Estimates, from a fitted model

# ML-estimated compression modulus [gigapascals]; ML-estimated shear modulus [GPa]; ML-estimated thermal conductivity [W m⁻¹ K⁻¹]; ML-estimated maximum zone-centre phonon frequency [meV]
AgTe<sub>4</sub>Pd: 54, 19.9, 9.6, 21.8
Gd<sub>2</sub>Ir<sub>2</sub>Se<sub>7</sub>: 85, 38.7, 2.56, 28.8
LuIrIn5: 88, 42.8, 44.1, 23.4
Pr<sub>2</sub>FeAs<sub>3</sub>: 81, 45.5, 1.81, 29.7
MgGaO(LaO<sub>3</sub>): 141, 74, 3.37, 88.9
cubic Nb<sub>0.42</sub>Mo<sub>0.58</sub> (Im-3m, No. 229): 222, 88, 119, 33.8
cubic NaAl<sub>3</sub> (Pm-3m, No. 221): 49.8, 27.9, 74, 40.2
In<sub>0.037</sub>Zn<sub>0.703</sub>Fe<sub>0.18</sub>Mg<sub>0.08</sub>Ga<sub>2</sub>O<sub>4</sub>: 193, 75, 6.1, 92.4
Ba13B6H8N12: 45.6, 19.7, 2.00, 315
Ir3Sb: 244, 98, 15.8, 26.2
LuTlIr<sub>0.05</sub>Rh<sub>1.95</sub>: 148, 53, 48.1, 26.0
KMnF<sub>2.7</sub>H<sub>0.3</sub>: 62, 30.1, 2.71, 78.9
LiInFe<sub>4</sub>O<sub>8</sub>: 164, 61, 5.4, 88.2
cubic SrS<sub>4</sub>Pd<sub>3</sub> (Pm-3, No. 200): 102, 33.1, 2.74, 43.9
NaSi<sub>0.6</sub>Ge<sub>0.4</sub>: 25.3, 12.8, 1.35, 54.8
SmI<sub>0.75</sub>F<sub>2.25</sub>: 45.1, 22.6, 1.88, 56.0